Estimates, from a fitted model

# ML-estimated band gap energy [eV]; ML-estimated rigidity [GPa]; ML-estimated static dielectric constant; ML-estimated volume per atom [Å³]
FeYCsSe3: 1.09, 14.1, 11.7, 29.6
Ga2Rb9Ge6I27: 1.61, 6.4, 14.2, 42.0
monoclinic K0.2Rb0.8CeSiS4 (P2_1/m, #11): 2.88, 15.5, 9.8, 25.9
monoclinic Co0.8Ru0.2Sb2 (P2_1/c, #14): 0.12, 69, 38.8, 20.5
SrHg3S4: 1.93, 18.4, 18.8, 24.6
Li0.98Cs0.02EuH3: 1.51, 38.6, 13.4, 11.09
KMnC3O0.45N2.55: 2.96, 14.3, 6.2, 16.55
CuDy2O4: 1.60, 69, 16.5, 12.35